Values estimated by a neural network for materials that may not exist (not calculations).

* Cu2RuO6 (copper ruthenium oxide) in P2/m, No. 10: ML-r2SCAN Debye temperature of the mean phonon frequency 699 K
* ScZr3Ba2C2O6 in P4/mmm, No. 123: ML-r2SCAN unscreened plasma energy of free electrons 2.27 eV
* Y-Pd-In compound Y4PdIn12 in Im-3m, No. 229: ML-r2SCAN volume 24.0 Å³ per atom
* Ca-Pt-Zn compound Ca4Pt2Zn3 in C2/m, No. 12: ML-r2SCAN reflectance (650 nm) 66.4 %
* Li2Sn2S3 (lithium tin sulfide) in P-1, No. 2: ML-r2SCAN+rVV10 shifted to the HSE06 gap refractive index at 589 nm (along c) 3.12
* InxGa1−xAs (x = 0.875)–In0.5Ga0.5As0.875Sb0.125 heterointerface on a (001) GaSb substrate: ML-HSE06 with spin–orbit coupling predicted second layer's gap 0.234 eV
* C24H20O4PRe in I-4, No. 82: ML-r2SCAN shifted to the HSE06 gap efficiency of an ideal solar cell 0.5 μm thick by direct absorption 0.0 %
* BaAl2ZrO6 in I4/mmm, at 300 K: ML-r2SCAN tunnelling percent of conductivity 9.7